Estimates only: a machine-learned model predicted what each named method would give, and no value below is a calculation or measurement. Some random noise has been added.

ML-DFT-r2SCAN | Ag(001) on IrO2(101) with hydrogen impurities at 8.2e14 cm⁻² where the two meet (remark: not checked against measurements) | relaxed work of separation (cost per unit area of detaching the film, with the impurity on the more favourable face) | 0.8 J m-2
The ML-DFT-r2SCAN prediction for the work of separation after relaxation of Bi(0001) on Al-terminated Nb2AlC(0001) with 1.0e15 hydrogen atoms per square centimetre trapped beneath the film (remark: not checked against measurements) is 0.3 J m-2.
ML-DFT-HSE06 pair binding energy (energy released on pairing) for neutral pair from neutral constituents for Fe on W's site next to interstitial Al in 2H-WS2 (P63/mmc): 1.77 eV.
With ML-DFT-HSE06, the trap binding energy (last interstitial only, all species neutral, positive if trapped) for aluminum at an interstitial site held at a vacant site bordered by one Ge in substitutional positions in diamond cubic Si (Fd-3m) is about 6.0 eV.
At the ML-DFT-r2SCAN level, the segregation energy (final minus initial energy as the dopant leaves the semiconductor interior for the best interface site) for tin at a site normally held by Ge in the interfacial region of Pt/Ge(110) (remark: an idealized interface) is about -0.55 eV.
For a pair made of Ta in an interstitial position and a Sc dopant on a Si site in zinc-blende Si0.5Ge0.5 (ordered alloy structure), the pair binding energy (neutral defects, positive means attraction) expected from ML-DFT-HSE06 is 1.77 eV.
Estimated relaxed separation work for the Cu(111)-on-TaSi2(0001) interface carrying 1.4e15 fluorine atoms per square centimetre (remark: this method has passed no lab check, and failed one on pairs that react) (ML-r2SCAN+rVV10): 1.3 J m-2.
